Properties predicted by machine learning.

ML-r2SCAN meta-GGA run on Ta₂Se (space group No. 57), neutral V(Ta), Ta-rich finished: formation energy = 1.74 eV
ML-r2SCAN meta-GGA run on CaZrMo2Ru2 (space group P2) finished: resistivity ρ at 300 K = 56 uOhm cm
ML-r2SCAN+rVV10 run on BiLa₃PN (space group No. 11), (011) facet finished: workfunction = 3.25 eV
ML-HSE06 + SOC run on MgS0.9375Te0.0625/In0.5625Ga0.4375P on In0.5625Ga0.4375P(001) (remark: this method failed a lab check) finished: band offset VBM(MgS₀.₉₃₇₅Te₀.₀₆₂₅) − VBM(In₀.₅₆₂₅Ga₀.₄₃₇₅P) = -1.25 eV